ML-r²SCAN gives Sr<sub>5</sub>Ag<sub>2</sub>Au<sub>2</sub> (Cmce, No. 64) a 700–1350 nm absorption cross section per volume of a sphere in water in the small-particle limit of 6.54 μm²/μm³.